Estimates for ideal, clean interfaces

Within estimated r2SCAN+rVV10, the fcc Rh(100)/zircon-type TbAsO4(110) interface (remark: this method failed a lab check: work of separation) is found to have a work of separation W_sep of 1.27 J m-2.